Values estimated by a neural network for materials that may not exist:

[ML-r²SCAN+rVV10 shifted to the HSE06 gap] BaCaZnP₂ (P2₁): E_onset (direct absorption, α = 1/μm) = 1.68 eV